Estimated by a model fitted to DFT

[surrogate r2SCAN+rVV10] cubic Al(100) on an orthorhombic SrRuO3(010) substrate: work per unit area to separate the interface into two free surfaces = 3.95 J/m2
[surrogate r2SCAN+rVV10] cubic Sc3InN(110) on an orthorhombic WTe2(001) substrate: work per unit area to separate the interface into two free surfaces = 1.47 J/m2
[surrogate r2SCAN+rVV10] P63/mmc ScTe(10-11) on Fm-3m Pt(111): work per unit area to separate the interface into two free surfaces = 3.95 J/m2
[surrogate r2SCAN+rVV10] Pt3Sn(111) on TiO2(110) (brookite structure) (remark: this method failed a lab check: a work of adhesion's change between two substrates): reversible work per unit area to separate the interface into two free surfaces = 0.91 J/m2
[surrogate r2SCAN+rVV10] cubic Au(111) on a tetragonal BiOI(001) substrate (remark: this method failed a lab check: work of separation): work per unit area to separate the interface into two free surfaces = 0.44 J/m2
[surrogate r2SCAN+rVV10] tetragonal Sn(100) on a monoclinic AlNbO4(001) substrate (remark: this method failed a lab check: work of separation): work per unit area to separate the interface into two free surfaces = 0.32 J/m2
[surrogate r2SCAN+rVV10] Fm-3m Rh(110) on I4/mcm AgAuF4(100) (remark: this method failed a lab check: work of separation): work per unit area to separate the interface into two free surfaces = 1.75 J/m2
[surrogate r2SCAN+rVV10] cubic YNi2(111) on a tetragonal Ti3Ge(110) substrate: work per unit area to separate the interface into two free surfaces = 2.92 J/m2